Estimated by a model fitted to DFT

Calculations on a C_O-Te_O pair in quartz (silicon(IV) oxide) (space group P3221) with surrogate DFT-HSE06 (remark: shallow levels aren't counted) yield a (+3/+2) charge transition level above the VBM of 0.18 eV.

Calculations on a P_O-S_O pair in θ-aluminum(III) oxide with ML-DFT-HSE06 (remark: shallow levels aren't counted) yield a (+1/0) charge transition level above the VBM of 3.22 eV.